Estimates for ideal, clean interfaces

Formula; Method; Remark; Work of separation [J/m²]
Fm-3m NdSb(100) on Fd-3m C(110); ML-r²SCAN+rVV10; this method failed a lab check: work of separation; 2.33
Ta6S(100) on top of Tm(10-10); ML-r²SCAN+rVV10; -; 3.03
NiSi2(110) on top of Nb5Te4(100); ML-r²SCAN+rVV10; -; 0.55
film of Ag(001) on LiCl(110); ML-r²SCAN+rVV10; this method failed a lab check: a work of adhesion's change between two substrates; 0.46